Machine-learning estimates, not calculations

{"compound": "hexagonal Cd (10-10)/hexagonal YGa₂ (10-11)", "method": "estimated r2SCAN+rVV10", "work of separation [J/m²]": 1.8}
{"compound": "hexagonal BaAg₅ (11-21)/4H SiC (11-20)", "method": "estimated r2SCAN+rVV10", "remark": "this method failed a lab check: work of separation", "work of separation [J/m²]": 1.8}
{"compound": "I-42d CuGaSe2(110) on Fm-3m KH(110)", "method": "estimated r2SCAN+rVV10", "work of separation [J/m²]": 1.2}
{"compound": "orthorhombic AgCuS (001)/trigonal AgScSe₂ (10-10)", "method": "estimated r2SCAN+rVV10", "work of separation [J/m²]": 1.4}
{"compound": "cubic CaS (100)/cubic MgSe₂ (100)", "method": "estimated r2SCAN+rVV10", "work of separation [J/m²]": 0.4}
{"compound": "cubic TaC (100)/hexagonal Ti₂AlN (0001)", "method": "estimated r2SCAN+rVV10", "work of separation [J/m²]": 3.9}
{"compound": "cubic Fe (100)/hexagonal SrPd₅ (10-10)", "method": "estimated r2SCAN+rVV10", "work of separation [J/m²]": 3.3}
{"compound": "Fm-3m Cu(100) on I4/mcm Zr2Ni(211)", "method": "estimated r2SCAN+rVV10", "work of separation [J/m²]": 3.6}
{"compound": "P63/mmc Re(10-10) on I4/mcm Ni2B(110)", "method": "estimated r2SCAN+rVV10", "work of separation [J/m²]": 4.9}
{"compound": "cubic Nb₃Pt (100)/orthorhombic Sr₃As₄ (110)", "method": "estimated r2SCAN+rVV10", "remark": "this method failed a lab check: work of separation", "work of separation [J/m²]": 2.8}
{"compound": "cubic TmMg (100)/orthorhombic ZrGe (110)", "method": "estimated r2SCAN+rVV10", "work of separation [J/m²]": 2.6}
{"compound": "cubic Th (100)/tetragonal MnPt (001)", "method": "estimated r2SCAN+rVV10", "work of separation [J/m²]": 3.6}
{"compound": "monoclinic BiSe₂ (100)/cubic KZnF₃ (100)", "method": "estimated r2SCAN+rVV10", "work of separation [J/m²]": 0.6}
{"compound": "Fm-3m PtIn2(111) on I4/mcm Cr5B3(001)", "method": "estimated r2SCAN+rVV10", "work of separation [J/m²]": 3.1}
{"compound": "cubic TbMg (100)/cubic HoTl (111)", "method": "estimated r2SCAN+rVV10", "work of separation [J/m²]": 2.4}
{"compound": "cubic TiN (100)/cubic TmMg (100)", "method": "estimated r2SCAN+rVV10", "work of separation [J/m²]": 2.1}
{"compound": "cubic GaP (110)/cubic Cu₃TaSe₄ (110)", "method": "estimated r2SCAN+rVV10", "work of separation [J/m²]": 0.8}
{"compound": "tetragonal MnGa (001)/triclinic CaGe₂O₅ (010)", "method": "estimated r2SCAN+rVV10", "remark": "this method failed a lab check: work of separation", "work of separation [J/m²]": 1.8}
{"compound": "hexagonal Co (0001)/tetragonal NbGa₃ (101)", "method": "estimated r2SCAN+rVV10", "work of separation [J/m²]": 3.4}
{"compound": "Pnma ZrGe(010) on Pnma Sr3GeO(010)", "method": "estimated r2SCAN+rVV10", "remark": "this method failed a lab check: work of separation", "work of separation [J/m²]": 1.5}
{"compound": "tetragonal ZrAl₃ (101)/trigonal La₂O₃ (01-11)", "method": "estimated r2SCAN+rVV10", "remark": "this method failed a lab check: work of separation", "work of separation [J/m²]": 1.3}
{"compound": "R-3m Y2C(10-14) on P63/mmc VP(10-10)", "method": "estimated r2SCAN+rVV10", "work of separation [J/m²]": 2.1}
{"compound": "tetragonal VNi₃ (001)/tetragonal Bi₂MgO₆ (100)", "method": "estimated r2SCAN+rVV10", "remark": "this method failed a lab check: work of separation", "work of separation [J/m²]": 5.4}
{"compound": "cubic Li (110)/hexagonal Cr₂AlC (10-10)", "method": "estimated r2SCAN+rVV10", "work of separation [J/m²]": 2}